# Values estimated by a neural network for possibly hypothetical materials (not calculations)

Bi2CuO2RbSe2 (space group #115)
functional: ML-r2SCAN
cohesive energy: 3.43 eV/atom

FeNaS5SnZn (space group #82)
functional: ML-r2SCAN
hole polaron binding: 57 meV

GeMg2Pd3Y3 (space group #38)
functional: ML-r2SCAN
resistivity times mean free path along worst axis: 30.1 ×10⁻¹⁶ Ω m²

Y3InH4Cl8 (space group R3m)
functional: ML-r²SCAN+rVV10
electron mass (in the ab plane): 2.56 m_e

Ca2Cu3Pt2Sn (space group #8)
functional: ML-r2SCAN
elastic constant (C12): 55 GPa

Cu3Ga2O6V (space group #12)
functional: ML-r²SCAN+U
distance to the next valence band of its spin: 0.000 eV

AlAu4ErZr2 (space group #119)
functional: ML-r2SCAN
daylight through a 10 nm film: 28.4 %

As2HfIn7 (space group #139)
functional: ML-r2SCAN
resistivity times mean free path along worst axis: 22.0 ×10⁻¹⁶ Ω m²

Al3Ga2RuZr3 (space group #189)
functional: ML-r2SCAN
states at Fermi level: 0.362 per eV per atom

MgRh2Sn (space group #139)
functional: ML-r2SCAN
elastic constant (C12): 110 GPa

CaAs5 (space group Cmmm)
functional: ML-r²SCAN+rVV10
permittivity at 633 nm (ε2): 25.7

C28Cl6FeI20N4 (space group #2)
functional: ML-r²SCAN+rVV10 shifted to the HSE06 gap
estimated onset above band gap: 0.591 eV

CaAg8 (space group I4/mmm)
functional: ML-r2SCAN
resistivity times mean free path along worst axis: 13.6 ×10⁻¹⁶ Ω m²

CaSi2SrZn2 (space group #164)
functional: ML-r2SCAN
hydrostatic bulk modulus: 52 GPa

Ag4Ga4Y (space group #137)
functional: ML-r2SCAN
formation energy with spin-orbit coupling: -0.17 eV/atom

junction between InSb0.0625As0.9375 and GaSb0.9375As0.0625, strained to InP (001)
functional: ML-HSE06+SOC
estimated second layer's gap: 0.66 eV